Estimates, from a fitted model

For each compound: ML-estimated band gap [electron volts]; ML-estimated average volume per atom [Å³/atom]; ML-estimated heat of formation [eV/atom]; ML-estimated room-temperature thermal conductivity [W/(m K)]
CsCdAs0.04P0.96Se3: 2.31, 31.3, -0.74, 0.500
Ag2Sn(PSe3)2: 1.76, 24.4, -0.22, 0.54
EuBe2Sb2: 0.59, 22.7, -0.50, 6.6
YHfScTi2S9: 0.94, 20.9, -1.8, 1.20
Ho2TeW1.4S0.6O13: 3.58, 13.51, -2.4, 1.68
La4FeS9SeSb2: 1.03, 23.5, -1.6, 0.87
Cs2SnBr1.81I4.19: 1.45, 42.2, -1.2, 0.376
KZn2BiCl2O3: 3.89, 20.8, -1.6, 1.25
Ag2GeO3: 1.96, 14.25, -1.0, 1.15
K2ZnGe3Te8: 1.10, 33.6, -0.44, 0.69
K4Na3Zn2B3O10: 4.36, 13.57, -2.2, 1.57
NbAg7Te6: 0.87, 26.8, -0.21, 0.342
Sr2Ga2Te3S2: 1.74, 29.0, -1.3, 0.81
Cu3ClO0.3762Zr0.0198: 2.03, 15.70, -0.41, 1.09
cubic Sm12Pt0.8Pd0.2O20 [I23]: 2.88, 14.75, -3.5, 1.92
GeCdN2: 2.24, 13.06, -0.13, 21.0
K2SrCr2O8: 2.65, 15.24, -2.3, 1.88
Nd6Mg(GeSe7)2: 1.87, 25.1, -1.6, 0.73
BiCuOS0.35Se0.65: 0.88, 16.99, -0.75, 0.81
AsSe2: 1.66, 26.0, -0.11, 1.68
Si0.06Sn0.94S2: 2.23, 22.9, -0.52, 2.95
Tl5(Ir2Se5)2: 0.30, 23.1, -0.36, 1.27
CsCr5Zn4S12: 1.58, 19.20, -1.0, 1.53
Zr0.97Pt0.03IrSb: 1.89, 20.5, -1.0, 7.8
SmEuO3: 3.69, 14.67, -3.6, 3.67
NaLuMo3O8: 1.41, 11.62, -2.4, 4.28
LaMg3N3: 2.55, 13.87, -1.1, 4.97
Na1.04Li0.96KSb: 1.26, 28.2, -0.58, 1.58
Na2MoS4: 2.17, 24.0, -0.9, 1.46
HgSc2S4: 1.68, 21.9, -1.6, 2.05
Tl2GeMgSe4: 1.52, 26.7, -0.65, 0.50
I2O7: 3.11, 14.39, -0.14, 5.6